None of the values below was calculated or measured; each is a machine-learned estimate of what the named method would yield. Some random noise has been added.

Estimated trapping energy (energy released when the neutral cluster binds one more neutral interstitial) for an extra cobalt atom between lattice sites bound to the dopant-decorated vacancy BeV in diamond cubic Si (Fd-3m) (ML-estimated DFT-HSE06): about 3.4 eV.
The ML-estimated DFT-HSE06 functional places the incremental interstitial binding energy for α-germanium containing a single tantalum interstitial attached to a vacancy decorated with four Al on adjacent substitutional sites (remark: all defects neutral) at 2.77 eV.
Within the ML-estimated DFT-HSE06 approximation, the association energy (neutral defects, positive = bound) for a Mg–Zr defect pair (Mg(Ga)–Zr(Ga)) in zinc-blende gallium monoarsenide takes the value 1.6 eV.
Method: ML-estimated DFT-HSE06; property: E_bind (neutral pair from neutral constituents, positive = bound); structure: a defect pair of Pd at an interstitial site and Ta at an interstitial site (Pd_i–Ta_i) in diamond cubic Si; value: about 0.97 eV.
Question: For the AlAs3V cluster in Ge, what is the total binding energy (neutral cluster relative to all its separate neutral parts, positive if bound) in ML-estimated DFT-HSE06? Answer: 5.0 eV.
The ML-estimated DFT-HSE06 value of the binding energy for 1L-MoS₂ containing the Br_S substitutional defect and a single ruthenium adatom as nearest neighbours (remark: all defects neutral) is 1.9 eV.
Going by ML-estimated r2SCAN+rVV10, the relaxed interfacial work of separation for an overlayer of TiAl (101) on CaF₂ (111) with an amount of nitrogen equivalent to 1/4 ML at the buried interface (remark: this method failed a lab check: a work of adhesion's change between two substrates) should be about 0.63 J/m^2.
ML-estimated DFT-r2SCAN relaxed work of separation (cost per unit area of detaching the film, with the impurity on the more favourable face) for an interface holding carbon impurities at 9.3e14 cm⁻² between Cu (111) and Sr₂TiO₄ (001) (remark: not checked against measurements): 0.8 J/m^2.
Turning to the P–O complex (P_N–O_i) in wurtzite AlN (P63mc, no. 186), the ML-estimated DFT-HSE06 binding energy of the complex (energy released on pairing) for neutral pair from neutral constituents amounts to 2.0 eV.
The segregation energy (energy change on moving the dopant from inside the semiconductor to its most stable interface site) obtained with ML-estimated DFT-r2SCAN for Ru on Ge (100) with boron on the Ge sublattice at the interface (remark: an idealized interface) is -0.7 eV.
Within ML-estimated DFT-HSE06, the binding energy (isolated defects minus complex) for neutral pair from neutral constituents for the complex formed by a missing Zn atom and Re on the Zn site in zinc-blende ZnTe comes to 2.34 eV.
With ML-estimated DFT-HSE06, the binding energy (positive if they attract) (between neutral defects) for interstitial Co next to interstitial Zr in diamond-cubic Ge (Fd-3m) is 1.34 eV.
Modelling a film of Cu (111) on baddeleyite-structured HfO₂ (-111) with 11.5 atoms of fluorine per square nanometre at the interface (remark: this method failed a lab check: a work of adhesion's change between two substrates) with ML-estimated r2SCAN+rVV10, one finds that the impurity-modified work of separation is 1.5 J/m^2.
